Properties predicted by machine learning for real and hypothetical materials:

With an ML model of a learned potential, we obtain for amorphous Sb26Ge38S36 a density of 4.41 g/cc.
Calculations on glassy Si<sub>0.65</sub>Al<sub>0.35</sub>O<sub>1.2</sub>N<sub>0.42</sub> with an ML model of a learned potential yield a density of 2.65 g/cc.
Calculations on amorphous Y50As37Sr13 oxynitride with 15% N with an ML model of a learned potential yield a density of 4.71 g/cc.
With an ML model of a learned potential, we obtain for glassy SiO<sub>2</sub>–Y<sub>2</sub>O<sub>3</sub>–La<sub>2</sub>O<sub>3</sub> (83.7 mol% SiO<sub>2</sub>, 12.8 mol% Y<sub>2</sub>O<sub>3</sub>, 3.5 mol% La<sub>2</sub>O<sub>3</sub>) a density of 3.11 g/cc.
With an ML model of a learned potential, we obtain for glassy Si<sub>59</sub>As<sub>30</sub>Te<sub>11</sub> (at.%) a density of 3.91 g/cc.
Calculations on glassy Si<sub>0.74</sub>Mg<sub>0.26</sub>O<sub>1.44</sub>N<sub>0.2</sub> with an ML model of a learned potential yield a density of 2.50 g/cc.
With an ML model of a learned potential, we obtain for glassy TiO<sub>2</sub>–Ta<sub>2</sub>O<sub>5</sub>–SiO<sub>2</sub> (57.3 mol% TiO<sub>2</sub>, 27.4 mol% Ta<sub>2</sub>O<sub>5</sub>, 15.3 mol% SiO<sub>2</sub>) a density of 5.16 g/cc.
Calculations on glassy Bi<sub>2</sub>O<sub>3</sub>–SiO<sub>2</sub>–Ta<sub>2</sub>O<sub>5</sub>–TiO<sub>2</sub> (30.2 mol% Bi<sub>2</sub>O<sub>3</sub>, 41.7 mol% SiO<sub>2</sub>, 13.7 mol% Ta<sub>2</sub>O<sub>5</sub>, 14.4 mol% TiO<sub>2</sub>) with an ML model of a learned potential yield a density of 5.27 g/cc.
With an ML model of a learned potential, we obtain for glassy Ge<sub>25</sub>Te<sub>17</sub>S<sub>58</sub> (at.%) a density of 3.10 g/cc.
With an ML model of a learned potential, we obtain for glassy As<sub>40</sub>Sb<sub>8</sub>Te<sub>52</sub> (at.%) a density of 5.51 g/cc.
Calculations on glassy Si<sub>0.87</sub>Al<sub>0.11</sub>Ti<sub>0.02</sub>O<sub>1.18</sub>N<sub>0.51</sub> with an ML model of a learned potential yield a density of 2.57 g/cc.
With an ML model of a learned potential, we obtain for glassy Si<sub>6</sub>As<sub>42</sub>Se<sub>52</sub> (at.%) a density of 4.04 g/cc.